# Machine-learning estimates for possibly hypothetical materials

When EuHo4ZrBS11 (F-43m) is calculated with ML-r²SCAN, the elastic constant (C44) is 27 GPa.

When FeSe2(101) [Pnnm] on a Ga2AsP(100) [P-4m2] [zincblende (110)] substrate, lattice match 2 is calculated with ML-r2SCAN+rVV10 with HSE06 band edges, the conduction offset (film less substrate) is 0.0 eV.

When MnO8Sb2Zn2 (P2_1/c, No. 14) is calculated with ML-r2SCAN+U, the estimated gap slope with log volume is 0.7 eV.

When F6InY (Fm-3m, No. 225) is calculated with ML-r²SCAN, the r2SCAN gap without the coupling is 6.9 eV.

We ran ML-r2SCAN+rVV10 on CdCl8H2Pu (P-1, No. 2) and found that its distance to the next valence band of its spin is 0.09 eV.

When Ca2MnCd4Pb2I18 (P3m1) is calculated with ML-r2SCAN+U, the Curie Weiss temperature is -11 K.

We ran ML-r2SCAN+rVV10 and HSE06 on AgCo2LiO4 (P6_3/mmc, No. 194) and found that its strongest infrared line's intensity is 2147 km/mol.

When Sc2RuSi3 (Cm) is calculated with ML-r²SCAN, the reflectance (650 nm) is 53 %.